Surrogate-model predictions for real and hypothetical materials.

ML-r²SCAN predicts that Mg3Sr9P4N4 (space group P2_1) has a low-frequency dielectric constant of 20.